Machine-learning estimates for materials that may not exist

crystal  space group  case  method  remark  result
In3CuGeSe7  P63  Ge on In's site, in the growth that favours it most  ML-r²SCAN+rVV10 with HSE06 band edges  further charges may be stable  formation energy ΔEf with the Fermi level at the center of the bandgap 0.38 eV
scheelite-type LiYF4 (101)/Cu (111) interface  -  -  ML-r²SCAN+rVV10 with HSE06 band edges  -  n-type barrier height 4.34 eV
Fm-3m Na2Se(110) on F-43m GaAs(100), fit 2  -  -  ML-r²SCAN+rVV10 with HSE06 band edges  -  hole barrier from Na2Se into GaAs -1.55 eV
Ca5Pt2O9  P321  -  ML-r²SCANh  -  estimated Eg 3.52 eV